A fitted model's guesses (not simulated directly):

Formula; Symmetry; Method; Remark; Result
MnZrS2; R3m, no. 160; ML-HSE06; -; predicted bandgap energy 0.00 eV
GaSbSe; P2221, no. 17; ML-r²SCAN+D4; -; heat of formation -0.41 eV atom⁻¹
Tl3Ba2ScSe6; C2/m, no. 12; ML-HSE06; -; predicted bandgap energy 0.60 eV
Li3PrBi2; P-3m1, no. 164; ML-HSE06; 4f levels left out; predicted bandgap energy 0.00 eV
ZrTiGeO2; P-1; ML-r²SCAN; -; heat of formation -2.36 eV atom⁻¹
CdAs2 (100) surface; P21/c, no. 14; ML-r²SCAN; -; surface energy per unit area 0.35 J m-2
Si0.66Al0.34O1.331N0.333 glass; -; an ML model of a learned potential; -; density 2.58 g cm⁻³
Rb3Ca3Sm5Bi4Te7; C2/m; ML-r²SCAN+rVV10; -; bulk modulus 33.1 GPa